Formula, Space group, Theory, Remark, Estimated E_gap [eV]
ScPPbAuS₄, "P1̄, #2", ML-DFT-HSE06, -, 1.95
Rb3GdCl6, P1, ML-DFT-HSE06, -, 6.14
Ac₆Ge₂SiTe₃, "R3m, #160", ML-DFT-HSE06, -, 0.17
Cd₂GeTe₃, "Imm2, #44", ML-HSE06 with spin-orbit coupling, -, 1.10
BaHoLiS₃, "C2/m, #12", ML-HSE06+D3, 4f levels left out, 2.51
C₁₀H₉Cl₂N₃Cd, "P1̄, #2", ML-DFT-HSE06, -, 3.63
La2CuSrS5, C2, ML-DFT-HSE06, -, 0.19
Sc2TiIn3, Cmmm, ML-DFT-HSE06, -, 0.00